# ML estimates for materials that may not exist

Crystal  Space group  Theory  Electron Fröhlich parameter α_e
orthorhombic TlH2AsO3  Pna21  ML-r2SCAN  4.5
rhombohedral Li10In6Ga4Te15S5  R-3  ML-r2SCAN+rVV10 and r2SCAN  0.98
trigonal K3Sr2Nb2ClO11  P-3  ML-r2SCAN  8.1
triclinic Rb3AgO3  P-1  ML-r2SCAN  7.6
orthorhombic Sc5In2Ga3Te15  Cmc21  ML-r2SCAN  0.63
ZnGeF6  R-3  ML-r2SCAN  3.20
rhombohedral Ag2PtF6  R-3  ML-r2SCAN+rVV10 and r2SCAN  6.2
trigonal SrZn2V2O8  P-3  ML-r2SCAN  9.0